Estimated by a model fitted to DFT

monoclinic HfO2 in P21/c, C on O's site next to Li on Hf's site
functional: estimated DFT-HSE06
remark: shallow levels aren't counted
(5+/3+) charge transition level below the CBM: 4.4 eV

3C-SiC, pair made of strontium replacing carbon and antisite carbon on the silicon sublattice
functional: ML-estimated DFT-HSE06
E_bind for C_Si^× + Sr_C^•• ⇌ (C_Si–Sr_C)^•• (isolated defects minus complex): 2.5 eV

alpha-Al2O3, pair made of titanium replacing aluminum and lithium replacing aluminum
functional: surrogate DFT-HSE06
remark: shallow levels aren't counted
(2+/1+) charge transition level above the VBM: 0.29 eV